According to ML-DFT-r2SCAN, CuAl4O8H3 [P-6m2] has an ionic permittivity of 5.5. At the ML-DFT-r2SCAN level, CsBi2IrO8 [Cmmm, No. 65] shows a largest spin moment within a sphere of 0.79 μB. According to ML-DFT-r2SCAN, TiVCo2Tl2 [I-42d, No. 122] has a Young's modulus of 97 GPa. According to ML-DFT-r2SCAN, Pb(OMnN)Cl [Pnma] has a distance to the next valence band of 0.003 eV. According to ML-DFT-r2SCAN, Ta2ZnB [P63/mmc, No. 194] has a vibrational free energy (298 K) of 1 meV/atom. According to ML-DFT-r2SCAN, Ni5RuIr6 [Immm, No. 71] has a states at Fermi level of 1.06 per eV per atom. At the ML-DFT-r2SCAN level, YLaSn2 [P4/mmm, No. 123] shows a hydrostatic bulk modulus of 61 GPa. According to ML-r2SCAN shifted to the HSE06 gap, K2BiNbO6 [Pmc21, No. 26] has an efficiency of an ideal solar cell 0.5 μm thick by direct absorption of 10.5 %. According to ML-DFT-r2SCAN, Sm6Os5Be7 [P63/mcm, No. 193] has a longitudinal sound speed of 3.97 km/s. At the ML-r2SCAN+rVV10 level, KLiCd4P10 [Cm, No. 8] shows a widest phonon gap of 49 cm-1. According to ML-r2SCAN+rVV10, amorphous Hf50Ti32Ga18 oxide (remark: a learned potential made the glass) has a mean bond length of 2.028 Å. At the ML-HSE06, on the structure from r2SCAN, of the electrons alone, at long wavelengths level, K4TiO4 [P-1, No. 2] shows a refractive index of 1.603. At the ML-DFT-r2SCAN level, a neutral K vacancy in K6CuSi2O8 [P-1, No. 2] (under potassium-rich conditions) shows a change of net moment of 0.99 μB. At the ML-DFT-r2SCAN level, lead hydroxybromide [Pnma, No. 62] shows an elastic constant (C12) of 21 GPa. At the ML-r2SCAN shifted to the HSE06 gap level, Ag4Ce3NpSe8 [R-3m, No. 166] shows a refractive index at long wavelengths of 2.65. According to ML-DFT-r2SCAN, TiCu8SiPd5 [Cmmm, No. 65] has a unscreened plasma energy of free electrons of 3.83 eV. At the ML-DFT-r2SCAN level, SrCo2SbN [Cmcm] shows a transverse sound speed of 2.76 km/s. According to ML-r2SCAN+rVV10, Pr3SbSe3 [I4132, No. 214] (remark: 4f moments left out) has a net magnetic moment of 0.000 μB/atom. According to ML-DFT-r2SCAN, Hf2ZrB4N [R-3m] has a volume of 10.6 Å³/atom. At the ML-r2SCAN shifted to the HSE06 gap level, BaPaAsO6 [P-31c, No. 163] shows a refractive index at 589 nm (across c) of 1.92. At the ML-DFT-r2SCAN level, AuRuPd2 [P4/mmm, No. 123] shows a least unscreened plasma energy over polarisations of 4.76 eV. At the ML-DFT-r2SCAN level, Te6PtPb2O17 [C2/c] shows a vibrational free energy (298 K) of 21 meV/atom. According to ML-DFT-r2SCAN, ThMn2Si2 [I4/mmm, No. 139] has a highest plasma frequency of 2.49 eV. According to ML-HSE06 with spin–orbit coupling, the InxAl1−xP (x = 0.625)/ZnxMg1−xS (x = 0.1875) interface, (001) orientation, at the in-plane lattice constant of GaAs has an estimated second layer's gap of 4.09 eV.